The numbers that follow are not calculations or measurements: all are machine-learned estimates of what the specified method would give. Some random noise has been added.

We consider Ir(111) on In2O3(0001) (corundum structure) with F at 0.85 monolayer coverage where the two meet (remark: not checked against measurements), for which the surrogate r2SCAN relaxed work of adhesion is about 0.8 J/m².
With the surrogate r2SCAN functional, the relaxed work of separation for a film of Ta(110) on AlF3(01-12) (rhombohedral trifluoride structure) with 7.3 atoms/nm² of B at the interface (remark: not checked against measurements) works out to 0.5 J/m2.
[surrogate r2SCAN] The work of separation (relaxed, with the impurity staying on whichever surface gives the lower energy) for an interface holding Mn at a dose of 4.1e14 cm^-2 between Sb(0001) and C40-type TaSi2(10-11) (remark: not checked against measurements) is 1.3 J/m².
Next is Cu(111) in contact with LiF(110) (rock salt structure) across an interface containing C at 9.9 atoms per nm² (remark: this method failed a lab check: a work of adhesion's change between two substrates), where surrogate r2SCAN+rVV10 puts the film-substrate work of separation (including relaxation, with the impurity remaining on the surface where it is more stable) at 0.27 J/m2.
As for TiN(001) on B-ended aluminium diboride-type MgB2(0001) with an amount of S equivalent to 0.45 ML trapped beneath the film (remark: this method has passed no lab check, and failed one on pairs that react), the relaxed work of separation (impurity left on the energetically preferred surface) with surrogate r2SCAN+rVV10 comes out at about 1.1 J/m².
We report the surrogate r2SCAN+rVV10 relaxed work of separation (impurity left on the energetically preferred surface) for the Re(0001)-on-VB(111) (CrB structure) interface carrying 0.88 ML of Cl (remark: this method has passed no lab check, and failed one on pairs that react) as 2.5 J/m².
Q: What is the surrogate r2SCAN work of adhesion (energy per area to part the interface into relaxed surfaces, leaving the impurity where the energy is lower) for an overlayer of Bi(0001) on W-ended WC(0001) (tungsten carbide structure) with 11.1 atoms of H per square nanometre at the buried interface (remark: not checked against measurements)? A: 0.3 J/m2.
According to surrogate r2SCAN, the relaxed work of separation for a layer of CuPd(110) on a substrate of anti-anatase-type Mo2N(001) with 5.5e14 F atoms per square centimetre sandwiched between them (remark: not checked against measurements) equals about 0.97 J/m2.
In surrogate r2SCAN+rVV10, the work of adhesion (energy per area to part the interface into relaxed surfaces, leaving the impurity where the energy is lower) associated with Ni(001) deposited over 1.3e15 C atoms per square centimetre on β-NaFeO2-type LiGaO2(010) (remark: this method failed a lab check: a work of adhesion's change between two substrates) is 1.5 J/m².
If you need the film-substrate work of separation (including relaxation, with the impurity remaining on the surface where it is more stable) for an interface holding O at an areal density of 4.9 nm^-2 between TiN(001) and WSi2(001) (molybdenum disilicide structure) (remark: not checked against measurements), surrogate r2SCAN gives 1.51 J/m2.
When the Ag(001)/Ti-ended Mn5Si3-type Ti5Si3(0001) interface with S at a dose of 1.0e15 cm^-2 (remark: this method has passed no lab check, and failed one on pairs that react) is treated with surrogate r2SCAN+rVV10, the relaxed work of separation (impurity left on the energetically preferred surface) is 1.2 J/m².
Note on Ni(001) bonded to MgGa2O4(001) (spinel structure) with 3/4 ML of Zr in between (remark: this method failed a lab check: a work of adhesion's change between two substrates): interfacial work of separation (both surfaces relaxed, impurity retained by the one that binds it more strongly) with surrogate r2SCAN+rVV10 is 1.79 J/m2.
For a system consisting of In(101) in contact with Hf-ended orthorhombic perovskite-type SrHfO3(101) across an interface containing S at a dose of 9.0e14 cm^-2 (remark: this method failed a lab check: a work of adhesion's change between two substrates), the surrogate r2SCAN+rVV10 interfacial work of separation is 0.79 J/m².
Surrogate r2SCAN puts the relaxed adhesion energy (work per area to split the interface, minimized over which surface keeps the impurity) for In(101) deposited over Si at 5.2 atoms per nm² on LiF(110) (rock salt structure) (remark: not checked against measurements) at 0.38 J/m².
